* In0.1875Al0.8125As0.6875P0.3125/GaP0.625Sb0.375 on GaAs(110): ML-HSE06 with spin–orbit coupling (remark: this method failed a lab check) hole barrier from the first layer into the second -0.8 eV
* FrCl8 (C2/m): ML-HSE06 predicted band gap 0.8 eV
* Ba2Tc2Ni10P7 (Cmcm), (010) slab: ML-r²SCAN surface energy 1.0 J/m²
* Ti2OsAl (Pmma), (201) slab: ML-r²SCAN work function 4.3 eV
* Y10CrIn4Cu6 (P-62m): ML-r²SCAN resistivity at 300 K 100 μΩ cm
* Ba3HfO5 (I4/mcm): ML-r²SCAN hole mass 1.5 m_e
* Mn6Co5Ga (Cmmm): ML-r²SCAN shear modulus 99 GPa
* FeCo3Cu4O8 (R-3m), (01-12) slab: an ML model of the study of adsorption in HSE06 (starting from r2SCAN+rVV10's structures) adsorption energy of O by HSE06 2.9 eV
* C16H20N2O2 (P1), (10-1) slab, from the bulk band edges: ML-r2SCAN+rVV10 ionization potential 5.3 eV
* AuInGaCl6 (Imm2): ML-r2SCAN+U mean electron effective mass 4 electron masses
* Ca5Ga5Cu6Si4Sb5 (C2/m): ML-r²SCAN predicted band gap 0.0 eV
* Pb3Bi4Te6 (R-3m), (11-26) slab: ML-r2SCAN+rVV10 surface energy 0.5 J/m²
* NiPd2Pt2Au (P4/mmm): ML-r²SCAN predicted band gap 0.0 eV
* HgCd4S5 (C2/c), (010) slab: ML-r2SCAN+rVV10 surface energy 0.5 J/m²
* interface of BaGe0.5Sn0.5O3 with PbSnO3, pseudomorphic on Ba0.5Ca0.5ZrO3(001): an ML model of a dielectric-dependent hybrid with spin–orbit coupling (remark: this method failed a lab check) hole barrier from the first layer into the second -0.5 eV
* YSc2CuNiPd7 (Pmma): ML-r2SCAN+rVV10 predicted band gap 0.0 eV
* BaScAlO4 (Pnma): ML-HSE06 static dielectric constant 17
* amorphous indium tin phosphorus zinc oxide (Sn/(In+Sn+P+Zn) = 0.28, P/(In+Sn+P+Zn) = 0.16, Zn/(In+Sn+P+Zn) = 0.07): ML-r2SCAN+rVV10 (remark: a learned potential made the glass) formation energy -1.9 eV/atom
* K2EuSn4O10F (P21/m): ML-HSE06 predicted band gap 3.5 eV
* Mg13Hg3Te12Se2S2 (I-42m), (001) slab: an ML model of the study of adsorption in HSE06+D4 (starting from r2SCAN's structures) adsorption energy of H by HSE06+D4 1.2 eV
* Sr3Al8 (Immm), (011) slab: an ML model of the study of adsorption in HSE06 (starting from r2SCAN's structures) adsorption energy of O by HSE06 -2.0 eV
* Sc4CAs2 (P4/nmm): ML-r²SCAN plasma frequency 2.7 eV
* amorphous Ge35Sb12Si6Te47: ML-r2SCAN+rVV10 (remark: a learned potential made the glass) density 5.4 g/cm³
* interface of Ga0.75In0.25As with In0.625Al0.375As0.5P0.5, pseudomorphic on GaSb(001): ML-HSE06 with spin–orbit coupling (remark: this method failed a lab check) hole barrier from the first layer into the second 0.4 eV